Predictions of a model fitted to DFT for known or invented materials:

[ML-r²SCAN] amorphous Cu92W8 (remark: a learned potential made the glass; the modulus is about 15% above a fully relaxed glass's): elastic modulus = 96 GPa
[ML-r²SCAN] K2LiNi7RhF20 (Cmm2): modulus of elasticity in shear = 34 GPa